Estimated by a model fitted to DFT

fluorite CeO2, Al substituting for Ce adjacent to Be on the Ce sublattice / estimated HSE06 (remark: shallow levels aren't counted) / thermodynamic charge transition level (+1/0) from the valence band 0.91 eV
zinc-blende CdTe, In interstitial, q = +3 / estimated r2SCAN / hopping barrier for long-range diffusion 1.04 eV
CaF2 (space group Fm-3m), complex of an interstitial F atom and the Li-on-Ca substitution at nearest-neighbour separation / estimated HSE06 / reaction energy gain for Li_Ca(0) + F_i(0) → Li_Ca–F_i(0) 1.16 eV
rutile GeO2, substitutional Sn on the Ge site adjacent to substitutional Ga on the Ge site / ML-HSE06 (remark: shallow levels aren't counted) / 0/-1 ionization level above the VBM 0.28 eV
monoclinic HfO2 (space group P21/c), nearest-neighbor pair of a manganese interstitial and a F_i interstitial / estimated HSE06 / binding energy (positive if they attract) (F_i(0) + Mn_i(+4) → F_i–Mn_i(+4)) 0.79 eV
diamond-cubic Ge (space group Fd-3m), 1NN complex of the Zn_Ge substitutional defect with the Hf-on-Ge substitution / ML-estimated HSE06 / complex binding energy with E_F at mid-gap 0.05 eV
quartz (SiO2) (space group P3221), nearest-neighbor pair of a Cu_i interstitial and P replacing a Si atom / surrogate HSE06 (remark: shallow levels aren't counted) / (+2/0) level measured from the valence band maximum 3.85 eV
wurtzite AlN (space group P63mc), P atom occupying an Al site beside substitutional Ca on the Al sublattice / surrogate HSE06 (remark: shallow levels aren't counted) / ε(+2/+1) above the valence band maximum 0.26 eV
B4 ZnO, Li atom occupying a Zn site paired with an extra, interstitial Cr atom / estimated HSE06 / energy gain upon Li_Zn(-1) + Cr_i(+2) → Li_Zn–Cr_i(+1) 1.78 eV
θ-Al2O3, substitutional Mn on the Al sublattice diffusing with a Al vacancy with charge +1 / estimated HSE06 / migration barrier 3.12 eV
monoclinic ZrO2, C occupying one Zr site as a nearest neighbour of Te substituting for O / ML-HSE06 (remark: shallow levels aren't counted) / ε(-2/-4) above the valence band maximum 4.78 eV
crystalline InGaZnO4, with Ga and Zn ordered in rows, O monovacancy in the first coordination shell of one Zr atom in place of a host In atom / ML-HSE06 / binding energy with pair and constituents neutral -0.33 eV
Ga2O3 (space group C2/m), Au in interstitial configuration, q = +3, β-phase / ML-predicted r2SCAN / long-range migration barrier 1.12 eV
LaAlO3 (space group R-3c), interstitial H diffusion, rhombohedral, charge -1 / surrogate r2SCAN / migration energy 1.04 eV
bixbyite Y2O3, Ca on Y's site next to Lu on Y's site / ML-HSE06 / binding energy of the neutral pair 0.15 eV
h-BN (space group P63/mmc), Al in place of one B atom paired with S substituting for N / surrogate HSE06 (remark: shallow levels aren't counted) / (0/-1) level measured from the valence band maximum 3.84 eV
YOF, Si interstitial carrying total charge +4, rhombohedral / ML-r2SCAN / activation energy for migration 2.28 eV
4H-SiC, nearest-neighbour configuration of one F atom in place of a host C atom and Cl occupying one C site / ML-predicted HSE06 / charge-neutral pair binding energy 1.91 eV
wurtzite GaN, interstitial Cu paired with the Cl_N substitutional defect at nearest-neighbour distance / ML-estimated HSE06 / fixed-charge binding energy for Cl_N(+2) + Cu_i(+1) → Cl_N–Cu_i(+3) -0.76 eV
HfSiO4 (space group I41/amd), N occupying one O site in the first coordination shell of interstitial C / estimated HSE06 / complex binding energy with E_F at the valence band's top -3.58 eV
β-Si3N4, La at a site normally held by Si paired with substitutional Mg on the Si site at nearest-neighbour distance / ML-predicted HSE06 / binding energy (positive if they attract) (La_Si(0) + Mg_Si(-1) → La_Si–Mg_Si(-1)) 0.91 eV
InP (space group F-43m), Re_In bound to a nearest-neighbour In vacancy, q = -1, zinc-blende / ML-estimated HSE06 / energy barrier for diffusion (excluding formation) 2.41 eV
Hf0.5Zr0.5O2 in hafnia's polar orthorhombic form, with Hf and Zr in alternate (001) planes, Na_Zr substitutional defect and a single Lu atom replacing Zr side by side / ML-predicted HSE06 / binding energy in the neutral charge state 0.8 eV
ZrSiO4 (space group I41/amd), 0 state of Sn_int, zircon-type / ML-estimated r2SCAN / migration enthalpy 0.42 eV
In0.5Ga0.5As, with In and Ga in alternate (001) planes (the real alloy is mostly random), complex of oxygen on the arsenic site and a tellurium atom occupying an arsenic site / ML-predicted HSE06 / complex binding energy, O_As(+1) + Te_As(+1) + 2 e⁻ → O_As–Te_As(0) 0.06 eV
silicon, interstitial Fe next to interstitial Li / estimated HSE06 (remark: shallow levels aren't counted) / energy of the +2/+1 transition above the valence band top 0.31 eV
Cu2O (space group Pn-3m), +3 state of the interstitial Mo atom, cuprite / ML-estimated r2SCAN / energy barrier for diffusion (excluding formation) 1.26 eV
c-In2O3, complex of calcium in place of one indium atom and a molybdenum atom occupying an indium site / ML-estimated HSE06 (remark: shallow levels aren't counted) / thermodynamic charge transition level (+2/+1) from the valence band 2.02 eV
orthorhombic Si2N2O, substitutional Zn on the Si site and the O monovacancy side by side / ML-HSE06 (remark: shallow levels aren't counted) / thermodynamic charge transition level (0/-1) from the valence band 2.61 eV
rutile TiO2 (space group P42/mnm), nearest-neighbour pair of one Fe atom in place of a host Ti atom and a single Se atom replacing O / ML-predicted HSE06 / binding energy (positive if they attract) (Fe_Ti(0) + Se_O(+2) → Fe_Ti–Se_O(+2)) 0.54 eV
rutile SnO2, Mn interstitial beside a F atom occupying an O site / ML-predicted HSE06 / binding energy, neutral complex from neutral partners 0.18 eV
bixbyite Sc2O3, Ca_Sc-V_Sc pair with charge -4 / estimated HSE06 / migration energy 2.58 eV